Machine-learning estimates, not calculations

LaTe(100)/Co$_2$FeAl(100) / estimated r²SCAN+rVV10 / work of separation 2.4 J/m²
Pr$_2$O$_2$Te(103)/LuNiSb(110) / estimated r²SCAN+rVV10 / work of separation 1.2 J/m²